| formula | theory | result |
|---|---|---|
| Si0.4375Ge0.5Sn0.0625/Si0.875Ge0.09375Sn0.03125 on GaAs(001) | ML-HSE06 + SOC | predicted energy gap of Si0.875Ge0.09375Sn0.03125 0.73 eV |
| Ge/HgxMg1−xS (x = 0.25) on InP(001) | ML-HSE06 + SOC | predicted energy gap of Hg0.25Mg0.75S 2.64 eV |
| In0.5Al0.5As0.375Sb0.625/In0.5Al0.5As on AlAs0.375Sb0.625(001) | ML-HSE06 + SOC | predicted energy gap of In0.5Al0.5As 1.26 eV |
| InAs1−xSbx (x = 0.125)/GaSb on InAs(001) | ML-HSE06 + SOC | predicted energy gap of GaSb 0.602 eV |
| Al0.5625Ga0.4375As0.4375Sb0.5625/InxGa1−xAs (x = 0.125) on In0.375Al0.625As(001) | ML-HSE06 + SOC | predicted energy gap of In0.125Ga0.875As 0.76 eV |
| In0.625Al0.1875Ga0.1875As/In0.4375Al0.375Ga0.1875As on GaAs(001) | ML-HSE06 + SOC | predicted energy gap of In0.4375Al0.375Ga0.1875As 1.35 eV |
| Al0.8125Ga0.1875As/In0.75Al0.25As0.0625P0.9375 on In0.3125Ga0.6875P(001) | ML-HSE06 + SOC | predicted energy gap of In0.75Al0.25As0.0625P0.9375 1.87 eV |
| In0.625Al0.3125Ga0.0625As0.75P0.25/InxGa1−xAs (x = 0.75) on InAs0.0625P0.9375(110) | ML-HSE06 + SOC | predicted energy gap of In0.75Ga0.25As 0.461 eV |
| GaAs1−xSbx (x = 0.75)/AlAs1−xPx (x = 0.75) on ZnSe(001) | ML-HSE06 + SOC | predicted energy gap of AlAs0.25P0.75 1.91 eV |
| GaAs/AlAs0.4375P0.1875Sb0.375 on AlAs0.625P0.375(001) | ML-HSE06 + SOC | predicted energy gap of AlAs0.4375P0.1875Sb0.375 1.15 eV |
| HgxMg1−xTe (x = 0.4375)/Zn0.125Mg0.875S0.0625Te0.9375 on CdTe(001) | ML-HSE06 + SOC | predicted energy gap of Zn0.125Mg0.875S0.0625Te0.9375 2.62 eV |
| InxAl1−xSb (x = 0.625)/In0.125Al0.5Ga0.375As0.25Sb0.75 on In0.6875Ga0.3125Sb(001) | ML-HSE06 + SOC | predicted energy gap of In0.125Al0.5Ga0.375As0.25Sb0.75 0.448 eV |
| Al0.875Ga0.125P0.6875Sb0.3125/AlAs1−xPx (x = 0.9375) on GaP(001) | ML-HSE06 + SOC | predicted energy gap of AlAs0.0625P0.9375 2.16 eV |
| GaN/MgxZn1−xO (x = 0.375) on GaN(0001) | ML-HSE06 + SOC | predicted energy gap of Mg0.375Zn0.625O 3.51 eV |
| InAs/In0.125Al0.6875Ga0.1875Sb on GaAs0.25Sb0.75(001) | ML-HSE06 + SOC | predicted energy gap of In0.125Al0.6875Ga0.1875Sb 1.08 eV |
| AlAs1−xSbx (x = 0.75)/In0.0625Al0.5625Ga0.375As0.375Sb0.625 on InP(001) | ML-HSE06 + SOC | predicted energy gap of In0.0625Al0.5625Ga0.375As0.375Sb0.625 1.35 eV |
| AlSb/In0.875Ga0.125As0.1875P0.8125 on InP(001) | ML-HSE06 + SOC | predicted energy gap of In0.875Ga0.125As0.1875P0.8125 1.18 eV |
| Cd0.25Zn0.75O/In0.3125Al0.4375Ga0.25N on ZnO(10−10) | ML-HSE06 + SOC | predicted energy gap of In0.3125Al0.4375Ga0.25N 2.63 eV |
| HgxMg1−xS (x = 0.1875)/AlAs1−xPx (x = 0.375) on GaAs(001) | ML-HSE06 + SOC | predicted energy gap of AlAs0.625P0.375 1.98 eV |
| GaAs0.5Sb0.5/AlAs0.625Sb0.375 on GaAs(001) | ML-HSE06 + SOC | predicted energy gap of AlAs0.625Sb0.375 1.23 eV |
| HgxMg1−xTe (x = 0.375)/MgSe1−xTex (x = 0.75) on ZnTe(001) | ML-HSE06 + SOC | predicted energy gap of MgSe0.25Te0.75 2.73 eV |
| AlP1−xSbx (x = 0.6875)/In0.8125Ga0.1875As0.75P0.25 on In0.625Al0.375As(001) | ML-HSE06 + SOC | predicted energy gap of In0.8125Ga0.1875As0.75P0.25 0.639 eV |
| Si1−xGex (x = 0.625)/Zn0.125Mg0.875S0.875Se0.125 on Si0.5Ge0.5(001) | ML-HSE06 + SOC | predicted energy gap of Zn0.125Mg0.875S0.875Se0.125 3.84 eV |
| ZnxCd1−xSe (x = 0.875)/HgxZn1−xSe (x = 0.125) on GaAs(110) | ML-HSE06 + SOC | predicted energy gap of Hg0.125Zn0.875Se 1.86 eV |
| CdS1−xSex (x = 0.0625)/Ge on ZnSe(001) | ML-HSE06 + SOC | predicted energy gap of Ge 0.71 eV |
| InxGa1−xSb (x = 0.125)/In0.3125Al0.3125Ga0.375Sb on AlSb(001) | ML-HSE06 + SOC | predicted energy gap of In0.3125Al0.3125Ga0.375Sb 0.79 eV |
| In0.625Ga0.375P0.75Sb0.25/Zn0.5625Cd0.4375Se on InP(110) | ML-HSE06 + SOC | predicted energy gap of Zn0.5625Cd0.4375Se 1.78 eV |
| InxGa1−xAs (x = 0.1875)/InxAl1−xAs (x = 0.625) on GaAs(001) | ML-HSE06 + SOC | predicted energy gap of In0.625Al0.375As 1.22 eV |
| In0.25Al0.6875Ga0.0625N/InxAl1−xN (x = 0.25) on ZnO(10−10) | ML-HSE06 + SOC | predicted energy gap of In0.25Al0.75N 3.41 eV |
| InAs1−xSbx (x = 0.0625)/Al0.75Ga0.25As0.25Sb0.75 on GaSb(001) | ML-HSE06 + SOC | predicted energy gap of Al0.75Ga0.25As0.25Sb0.75 1.32 eV |
| Al0.875Ga0.125As0.8125P0.1875/GaAs1−xSbx (x = 0.0625) on Ge(110) | ML-HSE06 + SOC | predicted energy gap of GaAs0.9375Sb0.0625 1.14 eV |
| Al0.875Ga0.125Sb/InAs0.9375Sb0.0625 on InAs(001) | ML-HSE06 + SOC | predicted energy gap of InAs0.9375Sb0.0625 0.200 eV |